Estimated by a model fitted to DFT

compound	method	remark	ideal work of separation (W_sep) [J m⁻²]
arsenic (0001)/hexagonal cadmium sulfide (11-20)	ML-r2SCAN+rVV10	this method failed a lab check: work of separation	0.35